Provenance: each value below was estimated by a machine-learned model emulating the named method, and none was calculated or measured. Some random noise has been added.

We report the ML-predicted r2SCAN dopant segregation energy (best interface site relative to the semiconductor interior, negative if the interface is preferred) for an interstitial W atom located at the Si(001)/Bi boundary (remark: an idealized interface) as -0.7 eV.
We report the ML-predicted r2SCAN interface segregation energy for Sb occupying one Ge site at the interface of PtGe2 (CaCl2 type) on Ge(001) (remark: an idealized interface) as -1.5 eV.
For the relaxed film-substrate work of separation for the Nb(110)/YB-ended aluminium diboride-type YB2(11-21) interface after the addition of 2.1 atoms/nm² of Mg (remark: this method has passed no lab check, and failed one on pairs that react), the ML-predicted r2SCAN+rVV10 value is 3.1 J/m2.
In ML-predicted r2SCAN, the segregation energy per atom (most stable interface position minus a position inside the semiconductor) associated with substitutional B at an interface site in the Gd5Si3 (relaxed from COD 1533596)/Ge(111) stack (remark: an idealized interface) is -0.6 eV.
